Estimates, from a fitted model

# ML-estimated stiffness coefficient C11 [GPa]
O6PPb2Zn is 120
NiSbTe is 160
CoDy4Mg is 78
GdNi6Sc3Sn2 is 200
Os2ScSi2 is 320
PSb is 120
Ni0.98Cr0.02O2H2 is 160
CoIn2O4 is 230
Fe0.47Co0.53 is 250
Ca3Cu8O13Si is 220
MgMnNb is 160
Cd0.94Mg0.06 is 80
Cu0.97Au0.03 is 170
Ti0.2Ta0.8B1.97 is 623
Co5Si is 310
GaPSe4 (I-4, tetragonal) is 43